Surrogate-model predictions

Within ML-predicted r²SCAN+rVV10, Cmcm VB (010)/Fm-3m Ni (100) is found to have an interfacial work of separation of 5.57 J m⁻².
Ir (111) in contact with YB₆ (111) (calcium hexaboride structure) was studied in ML-predicted r²SCAN+rVV10 (remark: this method has passed no lab check, and failed one on pairs that react), where its interfacial work of separation equals 3.53 J m⁻².